Machine-learning estimates, not calculations

We ran ML-estimated HSE06 on a complex of Ti substituting for Hf and a H atom at an interstitial site in HfO2 (Pca21) and found that its binding energy (Fermi level at the host's own trapped hole's level) is 0.03 eV.